Values estimated by a neural network for materials that may not exist (not first-principles results).

Within ML-r2SCAN+rVV10, glassy Ba–Ge–Se–S (16 at.% Ba, 24 at.% Ge, 40 at.% Se and 20 at.% S) (remark: a learned potential made the glass) is found to have a gravimetric density of 4.33 g/cc.
amorphous Zr46Ta32Ti17Lu5 oxide was studied in ML-r2SCAN+rVV10 (remark: a learned potential made the glass), where its gravimetric density equals 6.33 g/cc.
glassy Si-Y-Al-O-N (cation ratio Si:Y:Al = 83:10:7, N/(N+O) = 0.5) was studied in ML-r2SCAN+rVV10 (remark: a learned potential made the glass), where its gravimetric density equals 3.08 g/cc.
glassy Ge–Sb–Se (40 at.% Ge, 14 at.% Sb and 46 at.% Se) was studied in ML-r2SCAN+rVV10 (remark: a learned potential made the glass), where its gravimetric density equals 4.97 g/cc.
glassy indium gallium tin oxide (In₀.₇₄Ga₀.₂₂Sn₀.₀₄O₁.₅₂) was studied in ML-r2SCAN+rVV10 (remark: a learned potential made the glass), where its gravimetric density equals 6.57 g/cc.
amorphous In47Ga27Si16Te10 oxide was studied in ML-r2SCAN+rVV10 (remark: a learned potential made the glass), where its gravimetric density equals 5.57 g/cc.
Within ML-r2SCAN+rVV10, glassy lanthanum gallium oxide (Ga/(La+Ga) = 0.45) (remark: a learned potential made the glass) is found to have a gravimetric density of 5.80 g/cc.
glassy Ge–Te (53 at.% Ge and 47 at.% Te) was studied in ML-r2SCAN+rVV10 (remark: a learned potential made the glass), where its gravimetric density equals 5.51 g/cc.